Na<sub>2</sub>SiAs<sub>2</sub> [Ibam], migration of the Si interstitial, ion charge: 3, path: the easiest
functional: ML-HSE06 on a learned potential's paths
migration energy ΔE<sub>m</sub>: 0.5 eV